* AlLaTiOx glass (Al:La:Ti = 53:29:18): an ML model of a learned potential dens. 4.3 g/cc
* ZnSe–Al₀.₃₁₂₅Ga₀.₆₈₇₅As₀.₁₂₅P₀.₈₇₅ heterointerface on a (001) GaAs substrate: ML-HSE06 + SOC (remark: this method failed a lab check) valence band offset ΔE_v (positive if lower in Al₀.₃₁₂₅Ga₀.₆₈₇₅As₀.₁₂₅P₀.₈₇₅) -0.5 eV
* Pm-3m BaSnO3(100) on Fd-3m Ge(110): ML-r2SCAN+rVV10 with HSE06 band edges valence band offset ΔE_v (positive if lower in Ge) -2.9 eV
* K₀.₅Na₀.₅NbO₃–PbSn₀.₂₅Ti₀.₇₅O₃ heterointerface on a (001) Sr₀.₅Ca₀.₅HfO₃ substrate: an ML model of a dielectric-dependent hybrid + SOC (remark: this method failed a lab check) valence band offset ΔE_v (positive if lower in PbSn₀.₂₅Ti₀.₇₅O₃) -0.7 eV
* amorphous Si76Y16Fe8 oxide: ML-r2SCAN+rVV10 (remark: a learned potential made the glass) dens. 2.9 g/cc
* Nb₆CN₅ (space group C2/m), (101̄) face: ML-r2SCAN work function φ 3.1 eV
* Co₂MnSi (110)/BiInO₃ (010): ML-r2SCAN+rVV10 with HSE06 band edges (remark: this method failed a lab check) n-type Schottky barrier 1.6 eV
* CaGe on c-BN(110): ML-r2SCAN with HSE06 band edges (remark: this method failed a lab check) n-type Schottky barrier 1.7 eV
* Ca₇MgZr₁₂O₃₂ (space group Cm): ML-r2SCAN modulus of rigidity (G) 45 GPa
* Ag₂CdGeTe₂Se₂ (space group C2), point defect Hᵢ: ML-HSE06 (remark: further charges may be stable) donor level (0/+) above E_v 0.8 eV
* Fe2P-type Pd₂Si (101̄1)–Ni (111) interface: ML-r2SCAN+rVV10 (remark: this method failed a lab check) interfacial work of separation 3.2 J/m^2
* SmHgW₂O₈ (space group P1̄): ML-r2SCANh (remark: 4f levels left out) estimated bandgap 3.8 eV